Surrogate-model predictions

With surrogate r2SCAN+rVV10, we obtain for the P-3m1 Ta2C (0001)/Pnma NiSi (011) interface an interface separation energy of 4.92 J/m^2.